According to ML-r2SCAN, rhombohedral Sr3Mg13Al8Zn6Rh (space group R3m, No. 160) has a wavelength (dip in reflectance) of 580 nm.
According to ML-r2SCAN, trigonal BaPdAu2Ge2 (space group P-3m1, No. 164) has an interband ε2 (0.5 eV) of 22.
At the ML-r2SCAN level, Tl21Zn12Hg7 (space group I4/mcm) shows a reflectance (633 nm) of 77 %.
According to ML-r2SCAN, monoclinic Mg4Pd2Sn3 (space group C2/m, No. 12) has a longitudinal sound speed of 4.1 km/s.
According to ML-r2SCAN shifted to the HSE06 gap, orthorhombic SrAgScSe2S (space group Cmcm, No. 63) has an efficiency of an ideal solar cell 0.5 μm thick by direct absorption of 14 %.
According to ML-r2SCAN, monoclinic Zn24Ga23AsO24N24 (space group Cm, No. 8) (for T = 300 K) has a lattice thermal conductivity of 20 W/(m K).
At the ML-r2SCAN+rVV10 level, tetragonal Zn4Sb2Te (space group I-42d, No. 122) shows a zero point energy of 23 meV/atom.
At the ML-r2SCAN level, Mn4Sn5Ga (space group P4/m) shows a magnetisation of 0.01 T.